Learned estimates of DFT results for known or invented materials (not simulated directly).

According to ML-r²SCAN, Al<sub>2</sub>O<sub>3</sub> with a Ga<sub>3</sub>Ti overlayer, interfacial oxygen 2 nm⁻² (remark: a learned potential made the glass; this method failed a lab check) has an effective work function of 4.35 eV. According to ML-r²SCAN, an isolated Mn impurity in body-centered cubic Ta has a heat of solution from its element of 0.27 eV. At the ML-r²SCAN with HSE06 band edges level, the RhSn/AlP (110) interface (remark: this method failed a lab check) shows an electron barrier of 0.87 eV. According to ML-r²SCAN+rVV10, bilayer CoI<sub>2</sub> (remark: this method failed a lab check) has a work of separation of 0.217 J/m². According to ML-r²SCAN, ThO_x-inserted amorphous SiO<sub>2</sub>/HfO<sub>2</sub> (remark: a learned potential made the glass; this method failed a lab check; the HfO2 is largely crystalline) has a threshold shift of -0.413 V. At the ML-HSE level, Rb3PuF7 in Cm shows an electronic permittivity of 2.05. At the ML-r²SCAN+rVV10 level, amorphous La<sub>0.47</sub>Si<sub>0.42</sub>Ge<sub>0.11</sub>O<sub>1.77</sub> (remark: a learned potential made the glass) shows a density of 4.70 g/cm³. At the ML-r²SCAN level, the FeIr<sub>4</sub> (310) surface in I4/m shows an adsorption energy of H by r2SCAN of -0.64 eV. According to ML-r²SCAN, the stannite Ag<sub>2</sub>CdSnS<sub>4</sub> (102) surface has an ionization potential of 5.87 eV. According to ML-r²SCAN+rVV10 with HSE06 band edges, CdSb-type ZnAs (100) covered by cubic GaP (110) has a valence offset (film less substrate) of -0.56 eV. According to ML-r²SCAN with HSE06's shift, amorphous Si36Ge27Te37 (remark: a learned potential made the glass; this method failed a lab check) has an estimated Tauc gap of 0.69 eV. According to ML-r²SCAN with HSE06's shift, amorphous Zr<sub>0.69</sub>W<sub>0.28</sub>Ta<sub>0.03</sub>O<sub>2.29</sub> (remark: a learned potential made the glass; this method failed a lab check) has an estimated Tauc gap of 4.20 eV. According to ML-r²SCAN, the HfAgCu (010) surface in Cmcm has a surface energy of 1.46 J/m². According to ML-r²SCAN, the Ti<sub>3</sub>C<sub>2</sub>Bi<sub>2</sub> (11-23) surface in R-3m has a work function of 4.14 eV. At the ML-B3LYP level, LiNb<sub>3</sub>O<sub>8</sub> in I4/mmm shows an estimated band gap of 3.78 eV. According to ML-r²SCAN+rVV10, amorphous Zn<sub>0.39</sub>In<sub>0.35</sub>Sn<sub>0.26</sub>O<sub>x</sub> (remark: a learned potential made the glass) has a density of 6.44 g/cm³.